tetragonal MgHfP₂ in I-42d by ML-DFT-r2SCAN (remark: without LO-TO splitting) => highest zone-center phonon frequency 391 cm-1
Ga$_{0.875}$Al$_{0.125}$Sb/Ga$_{0.3125}$Al$_{0.6875}$Sb (substrate: MgSe$_{0.9375}$Te$_{0.0625}$(001)) by ML-HSE06 + spin-orbit coupling (remark: this method failed a lab check) => hole barrier from the first layer into the second 0.24 eV
cubic PbTh$_{3}$C in Pm$\bar{3}$m, (111) surface plane by ML-r2SCAN+rVV10 => work function 3.60 eV
BaZnO$_{2}$(10$\bar{1}$0)/hexagonal MoTe$_{2}$(0001) junction by ML-r2SCAN+rVV10 with HSE06 band edges => valence offset (film less substrate) -0.87 eV
Ru(0001) on CaSnO3(001) (orthorhombic perovskite structure) by ML-r2SCAN+rVV10 with HSE06 band edges => electron barrier 0.74 eV
orthorhombic strontium chlorate in Fdd2, (311) surface plane, from the bulk band edges by ML-DFT-HSE06 => ionization energy 8.73 eV
double perovskite ScBa$_{2}$SbO$_{6}$, Sc-site Co (CoSc) by ML-DD-RSH-CAM (remark: further charges may be stable) => transition level above valence band (0/-1) 2.42 eV
tetragonal HfScNaSe$_{2}$S$_{2}$ in P4$_{1}$22, (210) surface plane by ML-DFT-r2SCAN => surface energy 0.54 J/m2
AlGaN$_{2}$(000$\bar{1}$)–ScRu interface by ML-r2SCAN with HSE06 band edges (remark: this method failed a lab check) => electron barrier 1.61 eV
orthorhombic Rh$_{3}$Fe$_{2}$Nb in Cmmm by ML-DFT-r2SCAN => formation energy -0.31 eV/atom
Na9ScMo6O24 in R-3, (10-14) surface, from the bulk band edges by ML-DFT-r2SCAN => ionization energy 7.25 eV
monoclinic Dy$_{2}$S$_{3}$Zr$_{2}$ in C2/m by ML-DFT-r2SCAN => phonon-limited resistivity at 300 K 66 μΩ cm
Hf3Au4C6 in R-3m by ML-DFT-r2SCAN => phonon-limited resistivity at 300 K 21.2 μΩ cm
ZnO(000$\bar{1}$)–YCu$_{2}$ interface by ML-DFT-r2SCAN => interface energy -3.85 J/m²
In2SnO5 in Cmcm, Ga on In's site by ML-DD-RSH-CAM (remark: further charges may be stable) => transition level above valence band (0/-1) 4.81 eV
trigonal La$_{12}$Ge$_{2}$PN$_{6}$ in P$\bar{3}$1m by ML-r2SCAN+rVV10 => shear modulus 30.6 GPa